Estimates, from a fitted model

Columns: ML-estimated fundamental gap [eV]; ML-estimated Debye temperature Θ_D [K]; ML-estimated incompressibility [GPa]; ML-estimated coefficient of linear thermal expansion [×10⁻⁶ K⁻¹]
BaAlP2S6, 3.68 237 28.0 15.7
Na3CdSbS4, 2.52 225 27.1 22.8
Zr<sub>0.9808</sub>Au<sub>0.0192</sub>O<sub>2</sub> (zirconium gold oxide), 5.18 569 178 7.4
NiGaCr<sub>4</sub>S<sub>8</sub> (nickel gallium chromium sulfide), 0.90 384 93 9.6
Na2ZnSn2GeSe8, 2.11 171 22.0 15.2
In<sub>0.87</sub>Al<sub>0.13</sub>As (indium aluminum arsenide), 0.68 252 61 5.4
LaCs<sub>2</sub>V<sub>2</sub>O<sub>7</sub> (lanthanum cesium vanadium oxide), 3.27 250 39.3 16.5
Li<sub>2</sub>MnSn<sub>3</sub>Se<sub>8</sub> (lithium manganese tin selenide), 1.14 200 34.6 15.2
Mg<sub>3</sub>Bi<sub>1.9</sub>P<sub>0.1</sub> (magnesium bismuth phosphide), 0.16 177 39.9 21.3
Li4.8Ga0.2TeO6, 4.62 572 87 20.7
Cr<sub>2</sub>SnO<sub>3</sub>F<sub>2</sub>, 2.14 401 91 9.4
Na2ZnV1.4Ta0.6O7, 2.97 375 59 13.0
Ga<sub>2.07</sub>Cu<sub>0.5</sub>Se<sub>1.93</sub> (gallium copper selenide), 1.67 252 48.0 11.3
V2Co5O10, 2.01 469 136 10.4
Cu<sub>3</sub>PO<sub>4</sub>, 2.36 330 86 12.4
Mn0.94Sr0.06O2, 1.12 587 159 7.4